compound & method & remark & predicted band gap energy by the Tauc method [eV] \\
\hline
amorphous Si72B23P5 oxide & ML-r2SCAN with HSE06's shift & a learned potential made the glass; this method failed a lab check & 8.17 \\
glassy Sb0.15P0.31Te0.54 & ML-r2SCAN with HSE06's shift & a learned potential made the glass; this method failed a lab check & 0.60 \\
glassy In0.61Hf0.3W0.09O1.785 & ML-r2SCAN with HSE06's shift & a learned potential made the glass; this method failed a lab check & 3.48 \\
glassy Hf0.35La0.3Sr0.27Zr0.08O1.58 & ML-r2SCAN with HSE06's shift & a learned potential made the glass; this method failed a lab check & 5.27 \\
amorphous Ge40Se51Ta9 & ML-r2SCAN with HSE06's shift & a learned potential made the glass; this method failed a lab check & 1.14 \\
amorphous Al75Hf20Si5 oxynitride with 16% N & ML-r2SCAN with HSE06's shift & a learned potential made the glass; this method failed a lab check & 4.88 \\
glassy silicon calcium boron lanthanum oxynitride (Ca/(Si+Ca+B+La) = 0.15, B/(Si+Ca+B+La) = 0.12, La/(Si+Ca+B+La) = 0.09, N/(N+O) = 0.42) & ML-r2SCAN with HSE06's shift & a learned potential made the glass; this method failed a lab check & 5.00 \\
glassy Hf0.96Te0.04O2 & ML-r2SCAN with HSE06's shift & a learned potential made the glass; this method failed a lab check & 4.99 \\
amorphous Ba71Ca29 oxide & ML-r2SCAN with HSE06's shift & a learned potential made the glass; this method failed a lab check & 3.57 \\
glassy lanthanum silicon zirconium oxynitride (Si/(La+Si+Zr) = 0.32, Zr/(La+Si+Zr) = 0.17, N/(N+O) = 0.44) & ML-r2SCAN with HSE06's shift & a learned potential made the glass; this method failed a lab check & 3.50 \\
amorphous Sr56Si44 oxide & ML-r2SCAN with HSE06's shift & a learned potential made the glass; this method failed a lab check & 5.65 \\
glassy Pb0.68Ba0.23Bi0.09O1.045 & ML-r2SCAN with HSE06's shift & a learned potential made the glass; this method failed a lab check & 2.52 \\
glassy hafnium lutetium oxynitride (Lu/(Hf+Lu) = 0.13, N/(N+O) = 0.24) & ML-r2SCAN with HSE06's shift & a learned potential made the glass; this method failed a lab check & 3.81 \\
amorphous Ge33P4Te49Se14 & ML-r2SCAN with HSE06's shift & a learned potential made the glass; this method failed a lab check & 0.59 \\
glassy Ga0.49Nb0.28Al0.23O1.78 & ML-r2SCAN with HSE06's shift & a learned potential made the glass; this method failed a lab check & 4.46 \\
glassy La0.62Hf0.38O1.69 & ML-r2SCAN with HSE06's shift & a learned potential made the glass; this method failed a lab check & 5.30 \\